Calculated results with some random noise added

With approximate HSE06, we obtain for the nearest-neighbour configuration of W substituting for Mo and an interstitial H atom in bulk 2H-MoS2 a transition level above valence band (+1/0) of 0.51 eV. Calculations on the 1NN complex of a single Ti atom replacing Al with the C_O substitutional defect in α-Al2O3 with approximate HSE06 yield a +1/0 level below the conduction band minimum of 5.29 eV. With approximate HSE06, we obtain for W replacing a Hf atom beside La replacing a Zr atom in HfZrO4 (Pc) (an ordered alloy) (remark: La_Zr–W_Hf(-7) may not be converged; some electrons of La_Zr–W_Hf(-7) may be the host's own; the host may rearrange around La_Zr–W_Hf(-7); some electrons of W_Hf(-6) may be the host's own; W_Hf(-6) may not be converged; the host may rearrange around W_Hf(-6)) an energy gain upon La_Zr(-1) + W_Hf(-6) → La_Zr–W_Hf(-7) of -0.42 eV. Calculations on substitutional Ge on the C sublattice next to substitutional O on the C sublattice in diamond with approximate HSE06 yield a defect-pair binding energy for Ge_C(0) + O_C(+2) → Ge_C–O_C(+2) of 1.9 eV. Calculations on a complex of Ga replacing a Si atom and an O atom at an interstitial site in 4H-SiC with approximate HSE06 yield a fixed-charge binding energy (q = +1) of 0.86 eV. Calculations on In on Si's site next to interstitial Fe in diamond cubic Si (Fd-3m) with approximate HSE06 yield a binding energy (positive if they attract) (In_Si(-1) + Fe_i(+1) → In_Si–Fe_i(0)) of 0.68 eV. With approximate HSE06, we obtain for Cl on O's site next to Si on Zr's site in monoclinic ZrO2 (remark: Cl_O–Si_Zr(+5) can rearrange into a lower defect; Cl_O–Si_Zr(+5) may not be converged; the host may rearrange around Cl_O–Si_Zr(+5); the host may rearrange around Cl_O(+3)) a Fermi-level-dependent binding energy at the host's own trapped hole's level of 1.01 eV. With approximate HSE06, we obtain for substitutional C on the O site paired with substitutional C on the O site at nearest-neighbour distance in monoclinic HfO2 (remark: C_O–C_O(+8) may not be converged; the host may rearrange around C_O–C_O(+8); the host may rearrange around C_O(+6); C_O(+6) may not be converged; a level of C_O–C_O may be missing) a pair binding energy for a Fermi level at the host's own trapped hole's level of -10.05 eV. With approximate HSE06, we obtain for a Li_Ga substitution beside substitutional C on the N sublattice in wurtzite GaN (remark: C_N–Li_Ga can rearrange into a lower defect) a fixed-charge binding energy for C_N(+1) + Li_Ga(0) → C_N–Li_Ga(+1) of 3.07 eV. With approximate HSE06, we obtain for the In_Zn substitutional defect as a nearest neighbour of F occupying one O site in wurtzite ZnO (P63mc) an equilibrium binding energy at mid-gap of -0.55 eV. Calculations on C in place of one Si atom paired with substitutional Mg on the Si sublattice in alpha-quartz SiO2 (P3221) with approximate HSE06 (remark: C_Si–Mg_Si can rearrange into a lower defect) yield a binding energy for C_Si(0) + Mg_Si(-2) → C_Si–Mg_Si(-2) of 0.78 eV. Calculations on Si on the La sublattice in the first coordination shell of the Zr_La substitutional defect in hexagonal La2O3 (P-3m1) with approximate HSE06 yield a complex binding energy, Si_La(+1) + Zr_La(+1) → Si_La–Zr_La(+2) of 0.25 eV. Calculations on Ca at an Al site paired with a Si atom occupying an Al site in w-AlN with approximate HSE06 yield an equilibrium binding energy at mid-gap of 0.61 eV. Calculations on interstitial vanadium diffusion in hexagonal boron nitride (P6$_3$/mmc) (hexagonal, 2+ charge state, unpaired electrons: 3) with approximate DFT-r2SCAN yield an E$_m$ in the (0 0 1) plane of 1.41 eV.